# Output of a DFT surrogate for possibly hypothetical materials (not calculations)

According to ML-r2SCAN+U, the thallium rubidium manganese fluoride Tl2RbMnF6 (I4/mmm, tetragonal) has a Curie Weiss temperature of 0 K.